Estimated by a model fitted to DFT

Within ML-predicted HSE06, substitutional Mo on the Hf site as a nearest neighbour of the Mn_i defect in HfSiO4 (I41/amd) (remark: shallow levels aren't counted) is found to have a thermodynamic charge transition level (0/-1) from the valence band of 4.93 eV. Within ML-predicted HSE06, the Li interstitial directly beside a single As atom replacing O in α-quartz SiO2 (P3221) (remark: shallow levels aren't counted) is found to have a transition level above valence band (+3/+2) of 0.58 eV. Within ML-estimated HSE06, the V_In-V_In complex in bixbyite In2O3 (Ia-3) (remark: shallow levels aren't counted) is found to have a -1/-3 ionization level above the VBM of 2.29 eV. One Te atom in place of a host S atom next to an extra Cl atom between lattice sites in bulk 2H-MoS2 was studied in ML-HSE06 (remark: shallow levels aren't counted), where its transition level above valence band (0/-1) equals 1.16 eV. A complex of substitutional barium on the hafnium sublattice and a carbon atom at an interstitial site in monoclinic HfO2 was studied in ML-predicted HSE06 (remark: shallow levels aren't counted), where its transition level above valence band (+2/0) equals 3.33 eV. S occupying one O site with La at a site normally held by Zr as its nearest neighbour in HfZrO4 (Pc) (an ordered alloy) was studied in ML-estimated HSE06 (remark: shallow levels aren't counted), where its location of ε(+7/+5) above the valence band edge equals 0.64 eV. Within surrogate HSE06, P on O's site next to a vacancy of Al in alpha-Al2O3 (R-3c) (remark: shallow levels aren't counted) is found to have a -3/-4 thermodynamic level (from VBM) of 5.09 eV. The Ga_P-N_P complex in ZB InP was studied in ML-predicted HSE06 (remark: shallow levels aren't counted), where its ε(+4/+2) above the valence band maximum equals 0.03 eV.